Surrogate-model predictions for materials that may not exist (not first-principles results).

compound & functional & density (d) [g/cc] \\
\hline
amorphous As oxynitride with 35% N & an ML model of a learned potential & 3.96 \\
magnesium lanthanum oxynitride glass (La/(Mg+La) = 0.34, N/(N+O) = 0.1) & an ML model of a learned potential & 4.41 \\
gallium titanium oxynitride glass (Ti/(Ga+Ti) = 0.13, N/(N+O) = 0.12) & an ML model of a learned potential & 4.36 \\
Ga0.16As0.1Se0.39S0.35 glass & an ML model of a learned potential & 3.66 \\
Si0.26As0.2S0.54 glass & an ML model of a learned potential & 2.14 \\
amorphous Al59Sr22Si19 oxide & an ML model of a learned potential & 3.14 \\
Ge0.05As0.18Sb0.08Te0.49Se0.2 glass & an ML model of a learned potential & 5.24 \\
Ge0.13Si0.29Te0.5Se0.08 glass & an ML model of a learned potential & 4.26 \\
amorphous Si77Mg14Ti9 oxynitride with 33% N & an ML model of a learned potential & 2.69 \\
Ga0.29As0.19Te0.13Se0.09S0.3 glass & an ML model of a learned potential & 4.16 \\
Sr0.64Si0.32Al0.04O1.34 glass & an ML model of a learned potential & 3.91 \\
Si0.43Ta0.32Sc0.25O2.035 glass & an ML model of a learned potential & 4.32 \\
As0.49S0.51 glass & an ML model of a learned potential & 3.21 \\
Si0.17As0.07Se0.36S0.4 glass & an ML model of a learned potential & 2.71 \\
silicon tantalum aluminum oxynitride glass (Ta/(Si+Ta+Al) = 0.47, Al/(Si+Ta+Al) = 0.04, N/(N+O) = 0.31) & an ML model of a learned potential & 5.10 \\
As–Te glass (25 at.% As and 75 at.% Te) & an ML model of a learned potential & 5.62 \\
amorphous Si38Se62 & an ML model of a learned potential & 3.01 \\
As0.51Te0.49 glass & an ML model of a learned potential & 5.33 \\
Ti0.48Mg0.34Si0.18O1.66 glass & an ML model of a learned potential & 3.57 \\
Si0.61Ta0.3Ti0.09O2.15 glass & an ML model of a learned potential & 3.70 \\
silicon scandium oxynitride glass (Sc/(Si+Sc) = 0.47, N/(N+O) = 0.27) & an ML model of a learned potential & 3.17 \\
Ga0.07Ge0.24Te0.69 glass & an ML model of a learned potential & 5.31 \\
Si0.5Sb0.08Te0.09S0.33 glass & an ML model of a learned potential & 2.95 \\
amorphous As55Sc45 oxynitride with 21% N & an ML model of a learned potential & 4.10 \\
Ge0.09Sb0.15Se0.57S0.19 glass & an ML model of a learned potential & 4.19 \\
Ga0.28Cu0.08Se0.64 glass & an ML model of a learned potential & 4.50 \\
amorphous Mg74Sc26 oxide & an ML model of a learned potential & 3.28 \\
amorphous Ge21Te21Si21Se37 & an ML model of a learned potential & 4.03 \\
Si0.07Sb0.2Te0.58S0.15 glass & an ML model of a learned potential & 5.19 \\
germanium oxynitride glass (N/(N+O) = 0.05) & an ML model of a learned potential & 3.26 \\
Ge0.33As0.16S0.51 glass & an ML model of a learned potential & 3.31 \\
silicon lanthanum scandium oxynitride glass (La/(Si+La+Sc) = 0.31, Sc/(Si+La+Sc) = 0.11, N/(N+O) = 0.26) & an ML model of a learned potential & 4.14 \\